Machine-learning estimates, not calculations

ML-HSE06 gives a S atom occupying a P lattice site neighboring a Be atom occupying an In lattice site in indium phosphide InP a pairing energy (neutral pair from neutral constituents, positive = bound) of 1.78 eV.
estimated HSE06 gives H in an interstitial position neighboring an As atom occupying a Ti lattice site in rutile (TiO2) a pairing energy ((As_Ti-H_i)[2+] formed from As_Ti[+] + H_i[+], positive = bound) of 0.11 eV.
ML-predicted HSE06 predicts that a native O interstitial neighboring Mn in an interstitial position in polar orthorhombic HfO2 [Pca2_1, #29] has a pairing energy ((Mn_i-O_i)[0] formed from Mn_i[2+] + O_i[2-], positive = bound) of 1.25 eV.
surrogate HSE06 gives a Si atom occupying a N lattice site neighboring a Ba atom occupying a Ga lattice site in gallium nitride GaN a pairing energy ((Ba_Ga-Si_N)[-] formed from Ba_Ga[-] + Si_N[0], positive = bound) of 0.41 eV.
estimated HSE06 predicts that N in an interstitial position neighboring a Lu atom occupying a Ge lattice site in tetragonal GeO2 has a pairing energy (neutral pair from neutral constituents, positive = bound) of 2.23 eV.
ML-predicted HSE06 predicts that Cu in an interstitial position neighboring substitutional Cd in Si has a pairing energy (n-type limit, EF = Ec, positive = bound) of 1.09 eV.
ML-HSE06 gives H in an interstitial position neighboring an Ag atom occupying a B lattice site in cubic BAs [F-43m, #216] a pairing energy (p-type limit, EF = Ev, positive = bound) of 0.74 eV.
surrogate HSE06 predicts that a Re atom occupying a Hf lattice site neighboring a Nb atom occupying a Hf lattice site in hafnon (HfSiO4) has a pairing energy ((Nb_Hf-Re_Hf)[+] formed from Nb_Hf[0] + Re_Hf[+], positive = bound) of 0.13 eV.